Surrogate-model predictions for possibly hypothetical materials

an ML model of a dielectric-dependent hybrid + spin-orbit coupling run on junction between KTaO3 and LaAl0.75Sc0.25O3, coherently strained to (001)-oriented GdScO3 (remark: this method failed a lab check) finished: hole barrier from the first layer into the second = -0.1 eV